Estimated by a model fitted to DFT

Q: What does ML-predicted r2SCAN+rVV10 give for cubic AlAs(111)B on tetragonal BaTiO3(100)?
A: The ideal work of separation (W_sep) is 1.9 J/m².

Q: What does ML-predicted r2SCAN+rVV10 give for hexagonal YGa2(0001) on tetragonal CuInSe2(101) (remark: this method failed a lab check: work of separation)?
A: The ideal work of separation (W_sep) is 2.7 J/m².

Task: estimate the ML-predicted r2SCAN+rVV10 result for TiSi2(010) (Cmcm) on monoclinic BeP2(110) (remark: this method failed a lab check: work of separation).
Answer: ideal work of separation (W_sep) 1.7 J/m²

Q: What does ML-predicted r2SCAN+rVV10 give for cubic DyH2(110) on cubic NiSi2(111)?
A: The ideal work of separation (W_sep) is 1.8 J/m².